Estimates for ideal, clean interfaces

Compound  Theory  Remark  Ideal work of separation (W_sep) [J m-2]
cubic LuPd(110) deposited on cubic Li₂S(110)  surrogate r2SCAN+rVV10  this method failed a lab check: work of separation  0.94
cubic BeS(110) deposited on tetragonal Ga₂AsP(100) [zincblende (110)]  surrogate r2SCAN+rVV10  -  0.22
F-43m ScPdSb(110) on I41/amd YPO4(100)  surrogate r2SCAN+rVV10  -  1.47
tetragonal LaOBr(001) deposited on cubic SiC₂N₄(100)  surrogate r2SCAN+rVV10  -  0.65
cubic HfC(100) deposited on orthorhombic GeF₂(011)  surrogate r2SCAN+rVV10  this method failed a lab check: work of separation  1.4
cubic YP(100) deposited on tetragonal NbAs(001)  surrogate r2SCAN+rVV10  -  2.7
antifluorite Ir₂P(110) deposited on tetragonal Cu₂CdGeSe₄(001)  surrogate r2SCAN+rVV10  this method failed a lab check: work of separation  1.29
trigonal PtSe₂(0001) deposited on FeB-type ZrGe(110)  surrogate r2SCAN+rVV10  -  0.9
tetragonal FePt(001) deposited on monoclinic HfTe₃(001)  surrogate r2SCAN+rVV10  -  2.15
C2/m Nb2Se(001) on Cmcm TiSi2(010)  surrogate r2SCAN+rVV10  -  2.38
cubic BaNbO₃(110) deposited on cubic antiperovskite Ca₃PN(110)  surrogate r2SCAN+rVV10  this method failed a lab check: work of separation  0.71
orthorhombic ThS₂(100) deposited on orthorhombic CaCl₂(110)  surrogate r2SCAN+rVV10  -  0.75
cubic Rb₂PbCl₆(110) deposited on cubic ZrO₂(110)  surrogate r2SCAN+rVV10  -  0.44
B2 HoHg(111) deposited on 3C-Ag(111)  surrogate r2SCAN+rVV10  -  2.04
cubic Nb₃Sn(100) deposited on anti-ThCr2Si2-type Gd₂BiO₂(001)  surrogate r2SCAN+rVV10  -  3.05
cubic C(111) deposited on orthorhombic LaYO₃(001)  surrogate r2SCAN+rVV10  -  1.66